# Properties predicted by machine learning for materials that may not exist (not calculations)

compound, symmetry, system, method, remark, result
tetragonal RbRa2Cr2F11, "I4/mmm, #139", -, ML-r²SCAN+U, -, effective mass (holes) 41 m₀
PdSn3/CdS(0001), -, -, ML-r2SCAN meta-GGA, -, interface energy per unit area 0.46 J m-2
trigonal Ti2Te3Al, "P-3m1, #164", (11-22) facet, ML-r2SCAN meta-GGA, -, work function φ 4.25 eV
glassy Co11Fe81Nb8, -, -, ML-r2SCAN meta-GGA, a learned potential made the glass, density 7.91 g/cc
W(Be) alloy at 850 K, -, -, ML-r2SCAN meta-GGA, -, ΔG_seg at grain boundaries -1.82 eV
rhombohedral MgHfSe3, "R-3, #148", (31-42) facet, ML-r2SCAN meta-GGA, -, E_surf 0.47 J m-2
Si0.64Y0.21La0.15OxNy glass (N/(N+O) = 0.68), -, -, ML-r²SCAN with HSE06's shift, a learned potential made the glass; this method failed a lab check, estimated Tauc bandgap Eg 4.12 eV
tetragonal CsMg4P3, "P4/mmm, #123", -, ML-HSEsol, without LO-TO splitting, ω_max(Γ) 381 cm-1
monoclinic Cd(BrO3)2, "P2_1, #4", -, ML-r²SCAN+rVV10, without LO-TO splitting, ω_max(Γ) 869 cm-1
ZrPt3/InP(100), -, -, ML-r²SCAN with HSE06 band edges, this method failed a lab check, Schottky barrier Φn 0.39 eV
Cs4Ga2Te2O11, Pnma, (112) surface, ML-r2SCAN meta-GGA, -, E_surf 0.52 J m-2
orthorhombic Eu2Ti2Zn4CdNiO11, "Imm2, #44", -, ML-r²SCAN+U, -, plasma energy 0.53 eV
"Ga0.875Al0.125P/GaAs0.0625P0.875Sb0.0625 interface, coherently strained to (001)-oriented GaP", -, -, ML-HSE06+SOC, this method failed a lab check, VBM of Al0.125Ga0.875P relative to GaAs0.0625P0.875Sb0.0625 -0.41 eV
ScCrSb2O8, Imm2, -, ML-HSE06 hybrid DFT, -, estimated energy band gap 3.15 eV
rhombohedral SrNi4O8, "R-3m, #166", -, ML-HSE06 hybrid DFT, -, ε_inf 5.62
cubic ZnS(111)A/ferroelectric orthorhombic ZrO2(100) heterointerface, -, -, ML-r²SCAN+rVV10 with HSE06 band edges, -, VBM of ZnS relative to ZrO2 2.37 eV